At the ML-r2SCAN+rVV10 level, a-ZnO-Al2O3-La2O3 (16 mol% Al2O3 and 12.2 mol% La2O3, balance ZnO) (remark: a learned potential made the glass) shows a density ρ of 5.1 g/cm3.